Output of a DFT surrogate for possibly hypothetical materials (not simulated directly):

La4Mg6IrSn6 (space group P-1)
functional: ML-r2SCAN
lightness in the CIE L*a*b* color space: 77.1

K$_4$RbNb$_3$O$_{12}$ (space group Im$\bar{3}$m)
functional: ML-r2SCAN shifted to the HSE06 gap
predicted onset energy in excess of the band gap E$_g$: 0.190 eV

Ta$_4$B$_2$N (space group R$\bar{3}$m)
functional: ML-r2SCAN
interband contribution to ε$_2$ at 2 eV: 19.8

TaCr$_2$B$_6$ (space group P6/mmm)
functional: ML-r2SCAN
volume-normalised absorption cross-section of a small spherical particle in water over 700–1350 nm: 4.32 μm²/μm³